Surrogate-model predictions

formula & space group & case & theory & result \\
\hline
4H-carborundum & - & native C interstitial complexed with substitutional Sc on the C site & estimated HSE & E$_{b}$ for $\mathrm{Sc_{C}}$[1-] + $\mathrm{C_{i}}$[0] -> ($\mathrm{Sc_{C}}$–$\mathrm{C_{i}}$)[1-] (positive = bound) 1.31 eV \\
indium gallium zinc oxide (InGaZnO$_{4}$) & P2/m & substitutional Sn on the Ga site complexed with substitutional As on the O site, alloy with ordered site occupancy & surrogate HSE & E$_{b}$ for $\mathrm{As_{O}}$[1-] + $\mathrm{Sn_{Ga}}$[1+] -> ($\mathrm{As_{O}}$–$\mathrm{Sn_{Ga}}$)[0] (positive = bound) 0.66 eV \\
elemental silicon (Si) & - & interstitial O complexed with a substitutional W atom & surrogate HSE & E$_{b}$ for $\mathrm{W_{Si}}$[2+] + $\mathrm{O_{i}}$[0] -> ($\mathrm{W_{Si}}$–$\mathrm{O_{i}}$)[2+] (positive = bound) 0.33 eV \\
fluorite calcium difluoride & - & substitutional Sn on the Ca site complexed with substitutional Ga on the Ca site & ML-estimated HSE & E$_{b}$ for $\mathrm{Ga_{Ca}}$[1+] + $\mathrm{Sn_{Ca}}$[2+] -> ($\mathrm{Ga_{Ca}}$–$\mathrm{Sn_{Ca}}$)[3+] (positive = bound) -0.3 eV \\
zinc-blende ZnS & F-43m & Si on Zn's site next to interstitial N & ML-HSE & E$_{b}$ for $\mathrm{Si_{Zn}}$[2+] + $\mathrm{N_{i}}$[1-] -> ($\mathrm{Si_{Zn}}$–$\mathrm{N_{i}}$)[1+] (positive = bound) 1.82 eV \\
m-hafnium dioxide & - & substitutional Be on the Hf site complexed with substitutional Ag on the Hf site & ML-HSE & E$_{b}$ for neutral defects (positive = bound) 1.46 eV \\
rutile TiO2 & P42/mnm & interstitial Fe next to interstitial Mn & ML-estimated HSE & E$_{b}$ for $\mathrm{Fe_{i}}$[0] + $\mathrm{Mn_{i}}$[0] -> ($\mathrm{Fe_{i}}$–$\mathrm{Mn_{i}}$)[0] (positive = bound) 0.29 eV \\
2H-molybdenum(IV) sulfide & - & interstitial F complexed with substitutional Ti on the Mo site & ML-predicted HSE & E$_{b}$ for $\mathrm{Ti_{Mo}}$[0] + $\mathrm{F_{i}}$[1-] -> ($\mathrm{Ti_{Mo}}$–$\mathrm{F_{i}}$)[1-] (positive = bound) 0.4 eV \\